amorphous SiO2/HfO2 with a mixed-oxide dipole layer (75% Lu, 25% Mg) by ML-DFT-r2SCAN (remark: a learned potential made the glass; this method failed a lab check; the HfO2 is largely crystalline) -> gate threshold voltage shift -0.26 V
amorphous SiO2/HfO2 with a mixed-oxide dipole layer (75% V, 25% Gd) by ML-DFT-r2SCAN (remark: a learned potential made the glass; this method failed a lab check; the HfO2 is largely crystalline) -> gate threshold voltage shift -0.24 V
amorphous SiO2/HfO2 with a mixed-oxide dipole layer (75% Sr, 25% Ti) by ML-DFT-r2SCAN (remark: a learned potential made the glass; this method failed a lab check; the HfO2 is largely crystalline) -> gate threshold voltage shift -0.92 V
amorphous SiO2/HfO2 with a mixed-oxide dipole layer (50% B, 50% Yb) by ML-DFT-r2SCAN (remark: a learned potential made the glass; this method failed a lab check; the HfO2 is largely crystalline) -> gate threshold voltage shift -0.20 V
SiO2/HfO2 (amorphous, dipole layer: Tl oxide, cation dose: 3.6×10¹⁴/cm²) by ML-DFT-r2SCAN (remark: a learned potential made the glass; this method failed a lab check; the HfO2 is largely crystalline) -> gate threshold voltage shift -1.16 V
amorphous SiO2/HfO2 with an oxide layer of 75% P and 25% W by ML-DFT-r2SCAN (remark: a learned potential made the glass; this method failed a lab check; the HfO2 is largely crystalline) -> gate threshold voltage shift -0.46 V
amorphous SiO2/HfO2 with a mixed-oxide dipole layer (50% Ga, 50% V) by ML-DFT-r2SCAN (remark: a learned potential made the glass; this method failed a lab check; the HfO2 is largely crystalline) -> gate threshold voltage shift -0.02 V
a-SiO2/a-HfO2 interface with CeO_x interlayer by ML-DFT-r2SCAN (remark: a learned potential made the glass; this method failed a lab check; the HfO2 is largely crystalline) -> gate threshold voltage shift -0.49 V
amorphous SiO2/HfO2 with a mixed-oxide dipole layer (75% Tm, 25% B) by ML-DFT-r2SCAN (remark: a learned potential made the glass; this method failed a lab check; the HfO2 is largely crystalline) -> gate threshold voltage shift -0.21 V
amorphous SiO2/HfO2 with an oxide layer of 50% Mg and 50% Ti by ML-DFT-r2SCAN (remark: a learned potential made the glass; this method failed a lab check; the HfO2 is largely crystalline) -> gate threshold voltage shift -0.18 V
amorphous SiO2/HfO2 with an oxide layer of Cs by ML-DFT-r2SCAN (remark: a learned potential made the glass; this method failed a lab check; the HfO2 is largely crystalline) -> gate threshold voltage shift -2.19 V
amorphous SiO2/HfO2 with a mixed-oxide dipole layer (50% Gd, 50% Zr) by ML-DFT-r2SCAN (remark: a learned potential made the glass; this method failed a lab check; the HfO2 is largely crystalline) -> gate threshold voltage shift -0.26 V
amorphous SiO2/HfO2 with an oxide layer of 75% V and 25% Ge by ML-DFT-r2SCAN (remark: a learned potential made the glass; this method failed a lab check; the HfO2 is largely crystalline) -> gate threshold voltage shift -0.19 V
amorphous SiO2/HfO2 with a mixed-oxide dipole layer (50% La, 50% Pm) by ML-DFT-r2SCAN (remark: a learned potential made the glass; this method failed a lab check; the HfO2 is largely crystalline) -> gate threshold voltage shift -0.61 V
amorphous SiO2/HfO2 with a mixed-oxide dipole layer (75% Cs, 25% Be) by ML-DFT-r2SCAN (remark: a learned potential made the glass; this method failed a lab check; the HfO2 is largely crystalline) -> gate threshold voltage shift -1.91 V
amorphous SiO2/HfO2 with an oxide layer of 50% Nd and 50% Th by ML-DFT-r2SCAN (remark: a learned potential made the glass; this method failed a lab check; the HfO2 is largely crystalline) -> gate threshold voltage shift -0.47 V
amorphous SiO2/HfO2 with a mixed-oxide dipole layer (75% Sr, 25% Be) by ML-DFT-r2SCAN (remark: a learned potential made the glass; this method failed a lab check; the HfO2 is largely crystalline) -> gate threshold voltage shift -0.96 V
amorphous SiO2/HfO2 with a mixed-oxide dipole layer (75% P, 25% Nd) by ML-DFT-r2SCAN (remark: a learned potential made the glass; this method failed a lab check; the HfO2 is largely crystalline) -> gate threshold voltage shift -0.49 V
amorphous SiO2/HfO2 with a mixed-oxide dipole layer (75% Sn, 25% Ba) by ML-DFT-r2SCAN (remark: a learned potential made the glass; this method failed a lab check; the HfO2 is largely crystalline) -> gate threshold voltage shift -0.44 V
amorphous SiO2/HfO2 with a mixed-oxide dipole layer (75% Zr, 25% Ag) by ML-DFT-r2SCAN (remark: a learned potential made the glass; this method failed a lab check; the HfO2 is largely crystalline) -> gate threshold voltage shift -0.42 V
amorphous SiO2/HfO2 with a mixed-oxide dipole layer (50% Nd, 50% Sr) by ML-DFT-r2SCAN (remark: a learned potential made the glass; this method failed a lab check; the HfO2 is largely crystalline) -> gate threshold voltage shift -0.93 V
amorphous SiO2/HfO2 with a mixed-oxide dipole layer (50% Ta, 50% Ra) by ML-DFT-r2SCAN (remark: a learned potential made the glass; this method failed a lab check; the HfO2 is largely crystalline) -> gate threshold voltage shift -0.76 V
amorphous SiO2/HfO2 with a mixed-oxide dipole layer (75% Ho, 25% Au) by ML-DFT-r2SCAN (remark: a learned potential made the glass; this method failed a lab check; the HfO2 is largely crystalline) -> gate threshold voltage shift -0.55 V
amorphous SiO2/HfO2 with a mixed-oxide dipole layer (50% Ce, 50% Te) by ML-DFT-r2SCAN (remark: a learned potential made the glass; this method failed a lab check; the HfO2 is largely crystalline) -> gate threshold voltage shift -0.63 V